Estimates, from a fitted model

Table. ML-estimated band gap [eV].
Sr3B2N4: 3.49
VIrSb0.97Al0.03: 0.38
SrLi2H4: 4.17
Ga2Te2.2S0.8: 1.48
Hf0.2Zr0.8O2: 5.15
Sr2Fe0.4Ni0.6TeO6: 3.10
LiSr0.995Ca0.005H3: 3.73
Mg6In10S19.32O1.68: 2.87
LiSbSe0.8S1.2: 1.13
TeTl2I6O18: 3.35
In2Pr(TaO4)3: 4.14
Rb6Sc2HgS13Ag12: 1.90
V2MoAs2WSe6: 0.44
InSnAsS: 0.60
Al0.9Ga0.1As0.88S0.12: 2.05
TiAg3LiS4: 2.07
BaScSe3: 1.14
TiB0.03As0.97S3 (#11): 1.16
Mg0.05Ba0.95Ag2SnS4: 1.80
ZrRb3.6Cs0.4S4: 3.36
TmBiO3: 2.91
Ba5MnNb2N9: 1.37
Sc3Mg2Na4Cl17: 5.03
WCdCa2O6: 3.47